Estimated by a model fitted to DFT

formula; symmetry; case; functional; remark; result
HfO2; Pca21; Lu on the Hf sublattice with the F-on-O substitution as its nearest neighbour; ML-estimated HSE06; -; association energy for F_O(+1) + Lu_Hf(-1) → F_O–Lu_Hf(0) 0.42 eV
AlN; -; Ti atom at an interstitial site in charge state 0, wurtzite; ML-r2SCAN; -; hopping barrier for long-range diffusion 1.98 eV
wurtzite GaN; P63mc; first-neighbour pair formed by a vacant N site and the F_i defect; estimated HSE06; shallow levels aren't counted; CBM-referenced depth of ε(+2/0) 2.01 eV
CuAu-I ordered InGaAs2; P-4m2; S_As substitution paired with a Mn atom at an interstitial site, an ordered alloy; surrogate HSE06; -; binding energy (positive if they attract) (S_As(+1) + Mn_i(+1) → S_As–Mn_i(+2)) -0.24 eV
monoclinic ZrO2; P21/c; complex of the Se_O substitutional defect and the Ni_i defect at nearest-neighbour separation; ML-predicted HSE06; shallow levels aren't counted; transition level for -1/-2 relative to the VBM 5.04 eV
α-Al2O3; R-3c; single F atom replacing O directly beside I on the O sublattice; estimated HSE06; -; defect-pair binding energy for F_O(+1) + I_O(+3) → F_O–I_O(+4) -0.6 eV
AlAs; F-43m; N(As) diffusing via V(As), q = +3, zinc-blende; surrogate r2SCAN; -; energy barrier for diffusion (excluding formation) 2.15 eV
crystalline InGaZnO4, with Ga and Zn ordered in rows; -; Hf_Zn-Sn_Zn complex; ML-predicted HSE06; -; binding energy for E_F pinned at the conduction band's bottom -0.17 eV
zinc-blende BAs; -; Si_As-K_i pair; ML-HSE06; -; binding energy for Si_As(-1) + K_i(+1) → Si_As–K_i(0) 0.62 eV
diamond cubic Si; Fd-3m; Zn occupying one Si site and Mg on the Si sublattice on neighbouring sites; ML-predicted HSE06; shallow levels aren't counted; ε(0/-1) − E_V 0.44 eV
GaSb; F-43m; Zr migration by the vacancy mechanism, zinc-blende, on Ga's site, paired with a vacancy of Ga, charge +4; ML-estimated r2SCAN; -; diffusion barrier 1.95 eV
cubic Y2O3; -; complex of substitutional F on the O site and S at a site normally held by O at nearest-neighbour separation; ML-estimated HSE06; shallow levels aren't counted; transition level above valence band (+1/-1) 5 eV
GaAs; -; Mn_i carrying total charge 0, zinc-blende; surrogate r2SCAN; -; migration barrier 0.41 eV
monoclinic Ga2O3; -; Nb_Ga-Ti_Ga complex; ML-predicted HSE06; -; binding energy (positive if they attract) (Nb_Ga(+1) + Ti_Ga(+1) → Nb_Ga–Ti_Ga(+2)) -0.29 eV
alpha-quartz SiO2; P3221; interstitial H next to interstitial K; estimated HSE06; -; binding energy (positive if they attract) (between neutral defects) 4.64 eV
cassiterite (SnO2); -; nearest-neighbour configuration of the Sr-on-Sn substitution and a single Ga atom replacing Sn; estimated HSE06; -; energy lowering upon pairing, Ga_Sn(-1) + Sr_Sn(-2) → Ga_Sn–Sr_Sn(-3) -0.6 eV
bulk 2H-MoS2; -; Ga_Mo substitution paired with a Nb atom occupying a Mo site; ML-estimated HSE06; shallow levels aren't counted; transition level above valence band (-2/-3) 0.96 eV
germanium; -; nearest-neighbor pair of a Ge interstitial and As at a Ge site; ML-estimated HSE06; -; binding energy for As_Ge(+1) + Ge_i(0) + e⁻ → As_Ge–Ge_i(0) 0.52 eV
Sc2O3; -; Br_int [+1], bixbyite; estimated r2SCAN; -; migration enthalpy 1.68 eV
ZrSiO4; I41/amd; Ni on the Si site beside Ge substituting for Zr; ML-HSE06; shallow levels aren't counted; transition level below conduction band (-1/-2) 3.55 eV
A-La2O3; -; nearest-neighbor pair of an extra, interstitial La atom and a Zn atom occupying a La site; ML-predicted HSE06; shallow levels aren't counted; thermodynamic charge transition level (0/-1) from the valence band 5.06 eV
bulk hexagonal BN; -; one Ga atom in place of a host B atom paired with B at a site normally held by N at nearest-neighbour distance; estimated HSE06; -; binding energy in the neutral charge state 0.66 eV
ZrN; Fm-3m; P hopping via vacancies, rock-salt, on Zr's site, paired with a vacancy of Zr; ML-estimated r2SCAN; -; long-range migration barrier 3.15 eV
4H-silicon carbide; -; migration of the vanadium interstitial, triply positive; ML-estimated r²SCAN; -; migration barrier 2.92 eV